Estimated by a model fitted to DFT

ML-estimated HSE06 predicts that a complex of a substitutional potassium impurity at the cadmium site and beryllium in an interstitial position in cubic CdTe has a binding energy of the complex (neutral pair from neutral constituents, positive means attraction) of 2.33 eV. ML-predicted HSE06 gives a complex of a substitutional silver atom and vanadium in an interstitial position in c-Si a binding energy of the complex (Ag_Si (q = -1) + vanadiumᵢ (q = 0) -> (Ag_Si-vanadiumᵢ) (q = -1), positive means attraction) of 1.91 eV. surrogate HSE06 gives a complex of a substitutional silver impurity at the hafnium site and a substitutional strontium impurity at the hafnium site in monoclinic HfO₂ in P2₁/c a binding energy of the complex (Ag_Hf (q = -1) + Sr_Hf (q = 0) -> (Ag_Hf-Sr_Hf) (q = -1), positive means attraction) of 1.32 eV. surrogate HSE06 gives a complex of a substitutional rhenium impurity at the zirconium site and a substitutional titanium impurity at the hafnium site in HfZrO₄ in Pc (an ordered alloy) a binding energy of the complex (Re_Zr (q = -3) + Ti_Hf (q = -2) -> (Re_Zr-Ti_Hf) (q = -5), positive means attraction) of -0.61 eV. ML-HSE06 gives a complex of a substitutional beryllium impurity at the gallium site and a substitutional antimony impurity at the gallium site in InGaZnO₄ in P2/m (an ordered alloy) a binding energy of the complex (Be_Ga (q = 0) + Sb_Ga (q = +2) -> (Be_Ga-Sb_Ga) (q = +2), positive means attraction) of 0.22 eV. ML-estimated HSE06 predicts that a complex of a substitutional iron impurity at the gallium site and a substitutional tellurium impurity at the antimony site in cubic GaSb has a binding energy of the complex (neutral pair from neutral constituents, positive means attraction) of 1.25 eV. ML-predicted HSE06 predicts that a complex of a substitutional calcium impurity at the boron site and sodium in an interstitial position in h-BN in P6₃/mmc has a binding energy of the complex (Ca_B (q = -1) + Naᵢ (q = +1) -> (Ca_B-Naᵢ) (q = 0), positive means attraction) of 2.21 eV. ML-HSE06 gives a complex of a substitutional sulfur impurity at the oxygen site and sodium in an interstitial position in rutile SnO₂ in P4₂/mnm a binding energy of the complex (S_O (q = +6) + Naᵢ (q = +1) -> (S_O-Naᵢ) (q = +7), positive means attraction) of -1.47 eV.